* Ga2ZnGeN4 [I-42m, no. 121]: ML-r²SCAN average phonon frequency ⟨ω⟩ 419 1/cm
* UGaMg2O6 [Fm-3m, no. 225]: ML-r2SCAN+U predicted smallest direct gap 2.70 eV